To the reader: each result here is what a machine-learned model estimates the named functional would give, not a calculation or measurement. Some random noise has been added.

When the Zr2Si/Ge(100) heterointerface hosting a single ruthenium interstitial (remark: an idealized interface) is treated with ML-predicted DFT (r2SCAN), the best-site segregation energy is -3.55 eV.
If ML-predicted DFT (r2SCAN) is used for substitutional aluminum at the junction of ZrSi and Ge(100) (remark: an idealized interface), the resulting best-site segregation energy is -0.6 eV.
Method: ML-predicted DFT (r2SCAN); property: interface segregation energy (referenced to the dopant inside the semiconductor, negative if the best interface site attracts it); structure: an interstitial cobalt atom at the Si(110) face beneath a layer of Ir (remark: an idealized interface); value: -1.9 eV.
When the fluorine interstitial at the buried interface of LaSi2-covered SiGe(100) (remark: an idealized interface) is treated with ML-predicted DFT (r2SCAN), the segregation energy (minimum dopant energy over interface sites minus its energy within the semiconductor) is about -1.8 eV.
The table lists the ML-predicted DFT (r2SCAN) segregation energy for the Zr5Ge3/SiGe(110) heterointerface hosting an extra silver atom between lattice sites (remark: an idealized interface) as -2.1 eV.
The short answer is that the ML-predicted DFT (r2SCAN) interfacial segregation energy (energy at the preferred interface site, taking the semiconductor interior as zero) for an extra gold atom between lattice sites at an interface site in the La/Ge(111) stack (remark: an idealized interface) is -4.4 eV.
Using ML-predicted DFT (r2SCAN), we find that the best-site segregation energy for an interstitial sulfur atom at the interface that SiGe(110) forms with VNi2Ga (remark: an idealized interface) is about -2.0 eV.
In the ML-predicted DFT (r2SCAN) description of an interstitial scandium atom at an interface site in the HfRh3 (relaxed from COD 1537856)/Si(110) stack (remark: an idealized interface), the interfacial segregation energy (energy at the preferred interface site, taking the semiconductor interior as zero) is about -3.29 eV.
In the ML-predicted DFT (r2SCAN) description of a single aluminum interstitial located at the Si(110)/Na boundary (remark: an idealized interface), the interface segregation energy (lowest-energy interface site minus semiconductor bulk site) is -2.1 eV.
The ML-predicted DFT (r2SCAN) result for the bulk-to-interface transfer energy (dopant energy at the best interface site minus that in the semiconductor) of a single magnesium atom replacing Si placed at the IrSi-on-SiGe(100) interface (remark: an idealized interface) is -2.07 eV.
We consider K on Si(100) with an extra molybdenum atom between lattice sites at the interface (remark: an idealized interface), for which the ML-predicted DFT (r2SCAN) interfacial segregation energy is -0.8 eV.
